At the ML-r2SCAN+rVV10 level, Mg(ClO3)2·6H2O [P21/c] shows a mean electron effective mass of 4.5 m_e. At the ML-DFT-r2SCAN level, BiSbO2S [P21] shows a mean electron effective mass of 0.54 m_e. According to ML-DFT-r2SCAN, VNaP2S6 [Fdd2] has a mean electron effective mass of 14.2 m_e. According to ML-r2SCAN+rVV10, MgKPCl6 [P-31c] has a mean electron effective mass of 4.4 m_e. At the ML-r2SCAN+rVV10 level, Tl2O2BrCl [Pmm2] shows a mean electron effective mass of 0.243 m_e. At the ML-HSE06 with spin-orbit coupling where it matters level, Sr2Sc2Se5 [P-3m1] (carriers: electrons) shows a mean electron effective mass of 0.76 m_e. According to ML-DFT-r2SCAN, Hf3La4N12 [P-1] has a mean electron effective mass of 1.14 m_e. At the ML-r2SCAN+U+rVV10 level, PuNa3I6 [C2/m] shows a mean electron effective mass of 34 m_e. According to ML-r2SCAN+rVV10, HfBi2O4S [P4/mmm] has a mean electron effective mass of 0.231 m_e. According to ML-r2SCAN+U, NbZrFeSrO7 [C2/c] has a mean electron effective mass of 11.8 m_e. According to ML-DFT-r2SCAN, neodymium monosilicate [C2/c] has a mean electron effective mass of 0.72 m_e. At the ML-r2SCAN+rVV10 level, Zn2SbAt [I-42d] shows a mean electron effective mass of 0.081 m_e. At the ML-DFT-r2SCAN level, CsGeSbS4 [P21] shows a mean electron effective mass of 1.01 m_e. According to ML-HSE06 with spin-orbit coupling where it matters, over all directions, gallium antimonate [Cmmm] has a mean electron effective mass of 0.250 m_e. According to ML-r2SCAN+rVV10, CaPTe3 [P21/c] has a mean electron effective mass of 0.90 m_e. At the ML-r2SCAN+rVV10 level, Rb2PtI2Br4 [I4/mmm] shows a mean electron effective mass of 0.35 m_e.